Calculated results with some random noise added

crystal	symmetry	case	theory	remark	three-dimensional migration energy [eV]
ZnSe	-	interstitial Hf (Hf$_{\mathrm{i}}$) diffusion, +4 charge state	approximate r²SCAN	In r2SCAN a form with the displaced host atom further from the guest, or the host further rearranged, lies up to 0.1 eV below the lowest compact form	1.07
ZrO$_{2}$	P2$_{1}$/c	interstitial Mg (Mg$_{\mathrm{i}}$) diffusion, monoclinic, +2 charge state	approximate HSE06	-	2.02